Calculated results with some random noise added

At the approximate HSE06 level, the magnesium-zinc pair (Mg_{Al}–Zn_{Al}) in corundum (aluminum oxide) shows a transition level above valence band (-1/-2) of 1.56 eV.
According to approximate HSE06, the titanium-vacancy pair (Ti_{Zr}–Vac_{O}) in monoclinic zirconium dioxide has a transition level above valence band (+1/0) of 4.76 eV.
According to approximate HSE06, Mg on Ga's site next to S on O's site in β-Ga2O3 (C2/m) has a transition level above valence band (+1/-1) of 1.84 eV.
According to approximate HSE06, the silicon-tungsten pair (Si_{Hf}–W_{Hf}) in monoclinic hafnia has a transition level above valence band (+2/+1) of 3.59 eV.
At the approximate HSE06 level, Al on Hf's site next to Si on Hf's site in HfZrO4 (Pc) (an ordered alloy) shows a transition level above valence band (0/-1) of 0.39 eV.
At the approximate HSE06 level, the boron-carbon pair (B_{Si}–C_{Si}) in 4H-silicon carbide (#186) shows a transition level above valence band (0/-1) of 0.55 eV.